Approximate values from a learned model for known or invented materials (not simulated directly)

Crystal & Functional & Remark & Conduction band offset ΔE_c (positive if lower in Ca0.5Pb0.5SnO3) [eV] \\
\hline
Ca0.5Pb0.5SnO3/K0.5Na0.5Nb0.5Sb0.5O3 on NaTa0.75Nb0.25O3(001) & an ML model of a dielectric-dependent hybrid with spin–orbit coupling & this method failed a lab check & 0.14 \\